Estimates for ideal, clean interfaces

crystal	method	remark	work of separation [J/m^2]
film of defect chalcopyrite ZnAl2Te4 (100) on orthorhombic SiSe2 (110)	ML-r2SCAN+rVV10	-	0.18
film of cubic YH2 (111) on cubic LaRu2 (111)	ML-r2SCAN+rVV10	-	1.52
film of half-Heusler NbFeSb (100) on tetragonal Ba2ZrO4 (001)	ML-r2SCAN+rVV10	-	1.47
film of orthorhombic HfSi2 (010) on D019 Ti3Al (10-10)	ML-r2SCAN+rVV10	-	4.32
film of tetragonal ZnGeAs2 (110) on tetragonal HgCdTe2 (100) [zincblende (110)]	ML-r2SCAN+rVV10	-	0.55
film of orthorhombic YSi (001) on tetragonal Sr2Nb5O9 (001)	ML-r2SCAN+rVV10	-	1.37
X2 oxyorthosilicate-type Y2SiO5 (001) with a Cu (001) overlayer	ML-r2SCAN+rVV10	this method failed a lab check: a work of adhesion's change between two substrates	1.03
film of C49 ZrSi2 (010) on CrB-type TaB (111)	ML-r2SCAN+rVV10	-	4.21
film of tetragonal Sn (110) on tetragonal TiAl3 (112)	ML-r2SCAN+rVV10	-	1.74
film of body-centered cubic Mo (110) on orthorhombic BaAg2 (011)	ML-r2SCAN+rVV10	-	1.87
film of rhombohedral NaNO3 (10-11) on orthorhombic CdP2 (110)	ML-r2SCAN+rVV10	-	0.48
film of cubic ScAl3 (110) on rhombohedral KTbS2 (10-14)	ML-r2SCAN+rVV10	this method failed a lab check: work of separation	1.18
film of cubic GaAs (110) on tetragonal BaSrTi2O6 (100) [perovskite (110)]	ML-r2SCAN+rVV10	-	1.2
film of β-Co (110) on monoclinic Cu6Sn5 (100)	ML-r2SCAN+rVV10	-	3.11
film of C49 ZrSi2 (021) on body-centered cubic V (110)	ML-r2SCAN+rVV10	-	4.32
film of TiSi2 (010) (Fddd) on orthorhombic CaBr2 (100)	ML-r2SCAN+rVV10	this method failed a lab check: work of separation	0.6
film of cubic VH2 (111) on rhombohedral Al4C3 (0001)	ML-r2SCAN+rVV10	this method failed a lab check: work of separation	0.91
FeB-type ZrSi (111) with a Ca (001) overlayer	ML-r2SCAN+rVV10	this method has passed no lab check, and failed one on pairs that react	1.78
film of orthorhombic HfSi2 (010) on hexagonal MoN (10-10)	ML-r2SCAN+rVV10	-	3.38
R-3m Bi(0001) on Im-3m Ta(110)	ML-r2SCAN+rVV10	-	1.51
Cmcm Hf3AlN(021) on P42/mnm MoO2(100)	ML-r2SCAN+rVV10	-	3.18
film of cubic InP (110) on tetragonal CuGaS2 (101)	ML-r2SCAN+rVV10	-	0.91
film of cubic NbC (100) on pyrochlore Bi2Ru2O7 (100)	ML-r2SCAN+rVV10	-	1.69
P-6m2 MoC(10-10) on P63/mmc InGaO3(11-20)	ML-r2SCAN+rVV10	this method failed a lab check: work of separation	1.82